Machine-learning estimates, not calculations

- 3C-SiC, F_C–V_C pair with charge 0: estimated r2SCAN migration energy 3.94 eV